Estimates, from a fitted model

For each compound: ML-estimated volume per atom [Å³/atom]; ML-estimated linear thermal expansion coefficient [×10⁻⁶ K⁻¹]; ML-estimated ΔH_f [eV/atom]
Pb0.4Ge0.6TiO3: 12.7 7.1 -2.52
aluminium monosulfide: 21 12.0 -1.22
Na3Sr3InP4: 26 17.0 -0.89
CaHf2O5: 12.9 8.3 -3.76
Sb6Cd16Au7: 23 19.0 -0.14
YbGe7Au3: 19.7 14.5 -0.21
Zr20C17O3F3: 13.0 7.9 -1.57
Cs2KZr4Be2H5O14: 13.0 14.0 -2.65
Nb2AsAu3Se11: 25 15.2 -0.39
KGdSe2: 29 16.4 -1.98
ZrH6NOCl5: 16.1 29.0 -1.24
SrPdBr6: 31 27.2 -1.15
RbScP2O7: 14.6 8.1 -2.95
Co3Bi2Se2: 18.9 16.0 -0.18
Ni4As2O7: 11.1 12.3 -1.34
Rb4MgBr6: 36 39.2 -2.01